Formula  Symmetry  Case  Theory  Remark  Result
TiPdCuZn  F-43m, no. 216  -  ML-DFT-r2SCAN  -  reflectance (dip in reflectance) 38.9 %
Ho<sub>5</sub>Tl<sub>3</sub>  I4/mcm, no. 140  -  ML-DFT-r2SCAN  -  permittivity at 633 nm (ε1) -3.8
CsHgNbS<sub>4</sub>  P2<sub>1</sub>/m, no. 11  -  ML-r2SCAN+rVV10  -  distance to the next valence band 0.010 eV
Zr<sub>2</sub>CoAl<sub>8</sub>  P4/mmm, no. 123  -  ML-DFT-r2SCAN  -  interband ε2 (3 eV) 16.8
Mg<sub>4</sub>InAsC<sub>2</sub>  P-6m2, no. 187  -  ML-DFT-r2SCAN  -  resistivity times mean free path along worst axis 196 ×10⁻¹⁶ Ω m²
Mn<sub>6</sub>AlGa<sub>3</sub>As  P4mm, no. 99  -  ML-DFT-r2SCAN  -  magnetisation 0.009 T
Al<sub>x</sub>Ga<sub>1−x</sub>As (x = 0.125)/In<sub>x</sub>Ga<sub>1−x</sub>P (x = 0.625) heterojunction on a (001) Al<sub>0.75</sub>Ga<sub>0.25</sub>As substrate  -  -  ML-HSE06 + spin-orbit coupling  -  estimated first layer's gap 1.43 eV
Sc<sub>2</sub>TiTaF<sub>4</sub>  P2/m, no. 10  -  ML-DFT-r2SCAN  -  cohesive energy with spin-orbit coupling 5.59 eV/atom
amorphous Zn49Ga19P18Al14 oxide  -  -  ML-r2SCAN with HSE06's shift  a learned potential made the glass; this method failed a lab check  refractive index at 633 nm 1.775
C2H3MoF4LiP  P21/c  -  ML-r2SCAN+rVV10  -  estimated least direct gap 3.09 eV
Cd<sub>2</sub>Cu<sub>4</sub>Sb<sub>2</sub>TeSe<sub>3</sub>S<sub>4</sub>  P1, no. 1  for T = 300 K  ML-DFT-r2SCAN  -  frequency below which heat is carried (50%) 23.8 cm-1
Dy<sub>4</sub>Al<sub>6</sub>O<sub>15</sub>  C2/c, no. 15  -  ML-r2SCAN shifted to the HSE06 gap  4f levels left out  estimated onset above band gap 0.305 eV
V<sub>3</sub>RhBe<sub>3</sub>B<sub>2</sub>  P-62m, no. 189  -  ML-DFT-r2SCAN  -  cohesive energy 5.24 eV/atom
RbKNa2Ag12Hf4O16  I4/m  -  ML-DFT-r2SCAN  -  electron mass (in the ab plane) 0.78 m_e
Li<sub>5</sub>Sn<sub>4</sub>Sb<sub>2</sub>O<sub>13</sub>  Fd-3m, no. 227  -  ML-DFT-r2SCAN  -  hydrostatic bulk modulus 105 GPa
Rb4GeBr6  R-3c  -  ML-r2SCAN+rVV10  -  vibrational free energy (1000 K) -585 meV/atom
Fe<sub>3</sub>CuP<sub>8</sub>  P2/m, no. 10  -  ML-DFT-r2SCAN  -  lowest plasma frequency 1.20 eV
TiSi (001) (Pnma)/TiGe<sub>2</sub> (001) (Fddd) stack  -  -  ML-r2SCAN+rVV10  -  contact potential -0.06 eV
YCuAs2  P4/nmm  (100) surface  ML-DFT-r2SCAN  -  tensile surface stress averaged over directions 0.20 N/m
La<sub>3</sub>NiAl<sub>3</sub>Sn<sub>2</sub>  P-62m, no. 189  -  ML-DFT-r2SCAN  -  elastic constant (C44) 58.9 GPa
B<sub>2</sub>H<sub>5</sub>CSN<sub>3</sub>  Pnma, no. 62  -  ML-DFT-r2SCAN  -  cohesive energy 4.54 eV/atom
Ga6AuGe  Pm-3  -  ML-DFT-r2SCAN  -  permittivity at 633 nm (ε1) -30.3
Pd3W3Bi2  R32  -  ML-DFT-r2SCAN  -  cohesive energy with spin-orbit coupling 4.65 eV/atom
CsAgI2O8  P-3m1  -  ML-r2SCAN shifted to the HSE06 gap  -  efficiency of an ideal solar cell 0.5 μm thick by direct absorption 2.5 %